Machine-learning estimates, not calculations

With ML-HSE06, we obtain for a complex of arsenic replacing a silicon atom and indium at a silicon site in 4H-SiC in P63mc a charge-neutral pair binding energy of 3.21 eV.